Estimates, from a fitted model

# ML-estimated melting point [kelvin]; ML-estimated enthalpy of formation from the elements [eV/atom]; ML-estimated polycrystalline Young's modulus [GPa]
Mn(GeO3)2 (P21/c) = 1400 -1.9 300
EuCdTiSe4 = 1200 -1.4 51
Ce3Ni = 770 -0.23 34
Ir3Ni0.98Pd0.02 = 2100 0.00 410
AgGaBa4I8 = 890 -1.7 25
Sc2CdGeN4 = 1900 -1.0 180
lutetium bromide (#176) = 1200 -2.1 23
K8CeO6 = 1200 -1.9 54
Tl3LaBr6 = 750 -1.4 22
GdSi12 = 1300 -0.10 140
LuMg2 = 1200 -0.09 66
BeRh = 2200 -0.59 280
CuLa = 970 -0.15 40
SiAgHO3 = 870 -1.9 53
Rb8Al3Cd2Br21 = 710 -1.7 16
MnSi2 = 1500 -0.28 290
MoCl6 = 390 -0.9 17
OBr = 270 -0.07 15
sulfur dichloride = 290 -0.26 13
RuBW = 2300 -0.29 400
Cs2TeF6 = 790 -2.6 20
thallium tin triiodide = 580 -0.58 20
Pr2I2Cl2O9 = 1000 -1.6 53
CsBaF3 = 1300 -3.6 42